ML estimates (not calculations):

Compound, Space group, Case, Functional, Result
GaSiSe, R-3m, temperature: 300, ML-r2SCAN+rVV10, mean lattice thermal conductivity with one isotope of each element at 300 K by the Boltzmann equation in r2SCAN 27.4 W/(m K)
La2SrO4, Pnma, at 300 K, ML-r²SCAN, isotopically pure lattice thermal conductivity 1.87 W/(m K)
BaAl2Te4, Cccm, at 300 K, ML-r2SCAN+rVV10, isotopically pure lattice thermal conductivity 1.95 W/(m K)
CuZrTaS5, Cmc2_1, at 300 K, ML-r2SCAN+rVV10, isotopically pure lattice thermal conductivity 6.4 W/(m K)
KYMg4Se4S2, P-3m1, at 300 K, ML-r²SCAN, isotopically pure lattice thermal conductivity 7.7 W/(m K)
SrTeO4, Pbcn, at 300 K, ML-r²SCAN, isotopically pure lattice thermal conductivity 3.04 W/(m K)
NiO2, Pnnm, at 300 K, ML-r2SCAN+U, isotopically pure lattice thermal conductivity 76 W/(m K)
Sr2Y(BO3)2Cl, P2_1/m, at 300 K, ML-r²SCAN, isotopically pure lattice thermal conductivity 1.63 W/(m K)
Tl2AgCdScTe4, Cm, -, ML-r²SCAN, mean lattice thermal conductivity with one isotope of each element at 300 K by the Boltzmann equation in r2SCAN 0.319 W/(m K)
RaZrN2, P4/nmm, at 300 K, ML-r²SCAN, isotopically pure lattice thermal conductivity 5.3 W/(m K)
Zn4TeSeS2, I-4, temperature: 300, ML-r2SCAN+rVV10, mean lattice thermal conductivity with one isotope of each element at 300 K by the Boltzmann equation in r2SCAN 13.6 W/(m K)
Co2(PO4)F, C2/c, at 300 K, ML-r2SCAN+U, isotopically pure lattice thermal conductivity 3.7 W/(m K)
La2S3, R-3c, at 300 K, ML-r²SCAN, isotopically pure lattice thermal conductivity 3.5 W/(m K)
Cs2NiTe3, P21/m, at 300 K, ML-r2SCAN+rVV10, isotopically pure lattice thermal conductivity 0.48 W/(m K)
RbSH·H2O, Cmc2_1, -, ML-r²SCAN, mean lattice thermal conductivity with one isotope of each element at 300 K by the Boltzmann equation in r2SCAN 1.00 W/(m K)
Ca8BH2Br2N5, P-4, at 300 K, ML-r²SCAN, isotopically pure lattice thermal conductivity 3.14 W/(m K)
Ca4TiSn3Si12O36, P312, -, ML-r²SCAN, mean lattice thermal conductivity with one isotope of each element at 300 K by the Boltzmann equation in r2SCAN 3.5 W/(m K)
Ra7Ba25O32, R-3m, at 300 K, ML-r²SCAN, isotopically pure lattice thermal conductivity 1.26 W/(m K)
NaLiS, P4/nmm, -, ML-r2SCAN+rVV10, mean lattice thermal conductivity with one isotope of each element at 300 K by the Boltzmann equation in r2SCAN 4.3 W/(m K)
Na4Sc3CrO8, Cmcm, at 300 K, ML-r2SCAN+U, isotopically pure lattice thermal conductivity 9.1 W/(m K)
Na3Li3Ga2N4, Ia-3, at 300 K, ML-r²SCAN, isotopically pure lattice thermal conductivity 4.9 W/(m K)
Ho4GaSbS9, P4/nmm, at 300 K, ML-r²SCAN, isotopically pure lattice thermal conductivity 1.43 W/(m K)
Cs3La2CeS6, C2/m, -, ML-r2SCAN+rVV10, mean lattice thermal conductivity with one isotope of each element at 300 K by the Boltzmann equation in r2SCAN 2.35 W/(m K)
MgMoO3(SeO3), P2_1/c, at 300 K, ML-r²SCAN, isotopically pure lattice thermal conductivity 2.79 W/(m K)